Surrogate-model predictions

ML-predicted r²SCAN+rVV10 predicts that a film of Ccce AuSn4 (001) on Pnma Co2Si (100) has a work of separation of 3.08 J/m².

ML-predicted r²SCAN+rVV10 predicts that a film of Immm Ti3B4 (001) on P63/mmc Be (10-11) has a work of separation of 3.18 J/m².

ML-predicted r²SCAN+rVV10 gives a film of Cmce CoGe2 (111) on P63/mmc Ru (10-11) a work of separation of 3.85 J/m².

ML-predicted r²SCAN+rVV10 gives a film of Pm-3m LaPb3 (111) on R-3m MoB2 (10-11) a work of separation of 2.53 J/m².

ML-predicted r²SCAN+rVV10 predicts that a Hf (0001)/CaWO4 (001) (scheelite type) stack (remark: this method failed a lab check: a work of adhesion's change between two substrates) has a work of separation of 2.16 J/m².

ML-predicted r²SCAN+rVV10 gives a film of P6/mmm VB2 (10-11) on Pnma GeSe (100) (remark: this method failed a lab check: work of separation) a work of separation of 0.88 J/m².

ML-predicted r²SCAN+rVV10 gives Pm-3m Ti3AlC(100) on Pm-3m RuAl(110) a work of separation of 4.27 J/m².

ML-predicted r²SCAN+rVV10 gives a film of Fd-3m MgCu2 (111) on P-3m1 CaMg2Bi2 (0001) (remark: this method failed a lab check: work of separation) a work of separation of 2 J/m².

ML-predicted r²SCAN+rVV10 gives a film of P-3m1 Ta2C (01-11) on Pca21 PtGeSe (010) (remark: this method failed a lab check: work of separation) a work of separation of 2.04 J/m².

ML-predicted r²SCAN+rVV10 predicts that a film of P-6m2 MoP (10-11) on P6/mmm MgB2 (10-11) has a work of separation of 2.99 J/m².

ML-predicted r²SCAN+rVV10 predicts that a film of Imm2 Cu2GeTe3 (101) on R-3m CsICl2 (01-12) (remark: this method failed a lab check: work of separation) has a work of separation of 0.32 J/m².

ML-predicted r²SCAN+rVV10 gives a film of Pm-3m SmRh (110) on Pm-3m TiRe (111) a work of separation of 3.71 J/m².